Surrogate-model predictions

Calculations on the HfSiO$_4$(101)–Au(001) interface with ML-predicted r2SCAN+rVV10 (remark: this method failed a lab check: a work of adhesion's change between two substrates) yield a work of separation of 0.95 J/m². With ML-predicted r2SCAN+rVV10, we obtain for Pm-3m ScAl3(111) on R-3 CaSnO3(0001) (remark: this method failed a lab check: work of separation) a work of separation of 1.27 J/m².